Properties predicted by machine learning for possibly hypothetical materials (not simulated directly).

| Compound | Symmetry | Functional | Energy of cohesion [eV/atom] |
|---|---|---|---|
| Ga13N8P5 | #82 | ML-r2SCAN | 4.1 |